At the ML-r2SCAN+rVV10 with HSE06 band edges level, a Pt2Si3(0001)/TiO2(112) (I41/amd) Schottky contact (remark: this method failed a lab check) shows an n-type SBH of 0.2 eV.

At the ML-r2SCAN+rVV10 with HSE06 band edges level, P63/mcm Zr5Ge3(10-10) on P63mc BeO(11-20) (remark: this method failed a lab check) shows an n-type SBH of 4.4 eV.

At the ML-r2SCAN+rVV10 with HSE06 band edges level, a ZrSi2(021)/GaAs(110) Schottky contact (remark: this method failed a lab check) shows an n-type SBH of 0.5 eV.

According to ML-r2SCAN+rVV10 with HSE06 band edges, Pa-3 PdAs2(100) on F-43m GaP(110) (remark: this method failed a lab check) has an n-type SBH of 1.4 eV.

At the ML-r2SCAN+rVV10 with HSE06 band edges level, Pm-3n Nb3Te(100) on Fm-3m KF(100) (remark: this method failed a lab check) shows an n-type SBH of 1.5 eV.

According to ML-r2SCAN+rVV10 with HSE06 band edges, a NbAs(001)/Li3Sb(111) Schottky contact (remark: this method failed a lab check) has an n-type SBH of 0.2 eV.

According to ML-r2SCAN+rVV10 with HSE06 band edges, a NbGe2(10-10)/TaON(11-1) Schottky contact (remark: this method failed a lab check) has an n-type SBH of 0.4 eV.

At the ML-r2SCAN+rVV10 with HSE06 band edges level, a TaB(010)/K2SnCl6(111) Schottky contact, fit 3 (remark: this method failed a lab check) shows an n-type SBH of -0.2 eV.

According to ML-r2SCAN+rVV10 with HSE06 band edges, Fm-3m ThN(111) on P63/mmc CaIn2P2(10-12), fit 4 (remark: this method failed a lab check) has an n-type SBH of 1.0 eV.

At the ML-r2SCAN+rVV10 with HSE06 band edges level, an Y3Ge5(011)/SrHfO3(101) Schottky contact (remark: this method failed a lab check) shows an n-type SBH of 2.0 eV.

At the ML-r2SCAN+rVV10 with HSE06 band edges level, an Au(100)/BiAlO3(11-20) Schottky contact (remark: this method failed a lab check) shows an n-type SBH of 1.2 eV.

At the ML-r2SCAN+rVV10 with HSE06 band edges level, an YPd3(110)/InSb(110) Schottky contact (remark: this method failed a lab check) shows an n-type SBH of -0.1 eV.

According to ML-r2SCAN+rVV10 with HSE06 band edges, a ScAs(100)/CuPN2(110) Schottky contact, fit 3 (remark: this method failed a lab check) has an n-type SBH of 2.0 eV.

At the ML-r2SCAN+rVV10 with HSE06 band edges level, a Ti(0001)/Ta2O5(100) Schottky contact (remark: this method failed a lab check) shows an n-type SBH of 0.5 eV.

At the ML-r2SCAN+rVV10 with HSE06 band edges level, a ZrMo2(100)/GdScO3(001) Schottky contact (remark: this method failed a lab check; 4f levels left out) shows an n-type SBH of 2.4 eV.

At the ML-r2SCAN+rVV10 with HSE06 band edges level, a Tm(10-10)/SrCaGe(100) Schottky contact (remark: this method failed a lab check; 4f levels left out) shows an n-type SBH of 0.1 eV.

According to ML-r2SCAN+rVV10 with HSE06 band edges, a Ti6O(10-10)/NaTlO2(10-14) Schottky contact (remark: this method failed a lab check) has an n-type SBH of -0.7 eV.

At the ML-r2SCAN+rVV10 with HSE06 band edges level, a PaN(110)/Pr2O2Te(101) Schottky contact, fit 2 (remark: this method failed a lab check; 4f levels left out) shows an n-type SBH of 0.4 eV.

At the ML-r2SCAN+rVV10 with HSE06 band edges level, a Nb(110)/K2SnCl6(111) Schottky contact, fit 3 (remark: this method failed a lab check) shows an n-type SBH of -0.1 eV.

According to ML-r2SCAN+rVV10 with HSE06 band edges, a CuAl(10-1)/LiZnN(110) Schottky contact (remark: this method failed a lab check) has an n-type SBH of 0.3 eV.

According to ML-r2SCAN+rVV10 with HSE06 band edges, a Ru5Si3(010)/Si2N2O(110) Schottky contact (remark: this method failed a lab check) has an n-type SBH of 4.1 eV.

According to ML-r2SCAN+rVV10 with HSE06 band edges, an Au(110)/FeP2(101) Schottky contact (remark: this method failed a lab check) has an n-type SBH of 0.8 eV.

At the ML-r2SCAN+rVV10 with HSE06 band edges level, a TaS2(0001)/SrTiO3(100) Schottky contact (remark: this method failed a lab check) shows an n-type SBH of 2.3 eV.

According to ML-r2SCAN+rVV10 with HSE06 band edges, an ErMg(100)/Cu2CdSiTe4(103) Schottky contact (remark: this method failed a lab check; 4f levels left out) has an n-type SBH of 0.5 eV.